| Formula | Symmetry | Functional | Remark | Result |
|---|---|---|---|---|
| junction between potassium niobate and Sr0.5Pb0.5Zr0.5Ge0.5O3 on SrTiO3(001) | - | an ML model of a dielectric-dependent hybrid + spin-orbit coupling | this method failed a lab check | conduction band step from KNbO3 to Sr0.5Pb0.5Zr0.5Ge0.5O3 2.26 eV |
| silicon calcium oxynitride glass (Si0.78Ca0.22O0.324N0.971) | - | ML-r2SCAN with HSE06's shift | a learned potential made the glass; this method failed a lab check | predicted E_Tauc 4.70 eV |
| junction between gallium antimonide and Hg0.25Zn0.375Cd0.1875Mg0.1875Se on In0.3125Al0.6875As(001) | - | ML-HSE06 + spin-orbit coupling | this method failed a lab check | conduction band step from GaSb to Hg0.25Zn0.375Cd0.1875Mg0.1875Se -0.77 eV |
| CaScCo2Al4 | Pnn2 | ML-DFT (r2SCAN) | - | predicted E_gap 0.00 eV |